Rough figures, taken from calculations and perturbed at random.

Approximate HSE06 hybrid DFT (0/2−) CTL above the VBM for Ba on Hf's site next to Ca on Hf's site in monoclinic HfO2 (P21/c) (remark: the host may rearrange around Ba_Hf–Ca_Hf(0); the host may rearrange around Ba_Hf–Ca_Hf(-2)): 2.1 eV.
For a defect pair of lithium incorporated on the beryllium sublattice and fluorine incorporated on the oxygen sublattice (Li_{Be}–F_{O}) in wurtzite BeO (#186), the (+/0) CTL above the VBM at the approximate PBE0 level of theory is 0.62 eV.
For a system consisting of a defect pair of a lithium interstitial and manganese incorporated on the gallium sublattice (Li_{i}–Mn_{Ga}) in wurtzite GaN, the approximate HSE06 hybrid DFT (2+/+) CTL above the VBM is about -0.11 eV.
Method: approximate HSE06 hybrid DFT; property: (+/0) CTL above the VBM; structure: a defect pair of an oxygen interstitial and a sulfur substitutional (O_{i}–S_{Ge}) in Ge-I; value: about -0.1 eV.
According to approximate r2SCAN meta-GGA, the (0/2−) CTL above the VBM for Mg on Zr's site next to Ti on Zr's site in monoclinic ZrO2 (P21/c) equals 1.04 eV.
The (2−/3−) CTL above the VBM obtained with approximate HSE06 hybrid DFT for a defect pair of interstitial oxygen and niobium incorporated on the zirconium sublattice (O_{i}–Nb_{Zr}) in monoclinic ZrO2 (remark: Nb_Zr–O_i(-3) is lower with its parts further apart; the host may rearrange around Nb_Zr–O_i(-3)) is 4.8 eV.
For the (0/−) CTL above the VBM for a defect pair of yttrium incorporated on the hafnium sublattice and titanium incorporated on the hafnium sublattice (Y_{Hf}–Ti_{Hf}) in hafnon (HfSiO4), the approximate PBE0 value is about 0.88 eV.
In the approximate PBE0 description of a defect pair of a nitrogen interstitial and a hydrogen interstitial (N_{i}–H_{i}) in monoclinic HfO2 (remark: H_i–N_i can rearrange into a lower defect), the (4+/3+) CTL above the VBM is about 1.42 eV.
The (+/0) CTL above the VBM for a defect pair of titanium incorporated on the zirconium sublattice and magnesium incorporated on the zirconium sublattice (Ti_{Zr}–Mg_{Zr}) in m-ZrO2 (remark: the host may rearrange around Mg_Zr–Ti_Zr(+1)), according to approximate HSE06 hybrid DFT, is about 0.67 eV.
[approximate r2SCAN meta-GGA] The (2−/3−) CTL above the VBM for a defect pair of a hydrogen interstitial and an oxygen vacancy (H_{i}–V_{O}) in sinoite (Si2N2O) (remark: the host may rearrange around v_O–H_i(-3); at or just beyond a band edge in HSE06) is about 6.6 eV.
